Estimated by a model fitted to DFT

surrogate HSE06 predicts that substitutional Ta on the Zr site directly beside S occupying one O site in m-ZrO2 has a binding energy (positive if they attract) (S_O(0) + Ta_Zr(0) → S_O–Ta_Zr(0)) of 0.28 eV.
surrogate HSE06 predicts that Sc on Al's site next to Zr on Al's site in α-Al2O3 has a neutral complex dissociation energy of 0.42 eV.
ML-estimated HSE06 gives a Se atom occupying an O site paired with a W_Hf substitution in polar orthorhombic HfO2 a binding energy, neutral complex from neutral partners of 0.72 eV.
ML-estimated HSE06 predicts that the nearest-neighbour pair of the N_C substitutional defect and a single In atom replacing C in 4H-SiC in P63mc has a binding energy (positive if they attract) (Fermi level at the valence band's top) of -0.33 eV.